Machine-learning estimates, not calculations

[ML-estimated r²SCAN+rVV10] film of ZrSi(001) [Cmcm] on InTaO4(110) [P2/c] (remark: this method failed a lab check: work of separation): work of separation = 1.94 J/m²
[ML-estimated r²SCAN+rVV10] film of TlF3(010) [Pnma] on SrNiF6(11-20) [R-3m]: work of separation = 0.19 J/m²
[ML-estimated r²SCAN+rVV10] film of Y3TaO7(110) [C2221] on YI3(0001) [R-3]: work of separation = 0.33 J/m²
[ML-estimated r²SCAN+rVV10] V(110) on a Li2O(111) (antifluorite type) substrate (remark: this method failed a lab check: a work of adhesion's change between two substrates): work of separation = 0.75 J/m²